Learned estimates of DFT results for known or invented materials.

compound, space group, method, remark, result
K3SnAu2, "Cmcm, #63", ML-r2SCAN+rVV10, -, formation energy per atom -0.3 eV atom⁻¹
V5CrGa2, "I4/mmm, #139", ML-r2SCAN meta-GGA, -, bulk modulus 147 GPa
Cs4Al2HgS6, Cm, ML-r2SCAN meta-GGA, -, bulk modulus 17 GPa
amorphous SiO2/HfO2 with an oxide layer of 50% Ac and 50% Pm, -, ML-r2SCAN meta-GGA, a learned potential made the glass; this method failed a lab check; the HfO2 is largely crystalline, change in threshold voltage -0.58 V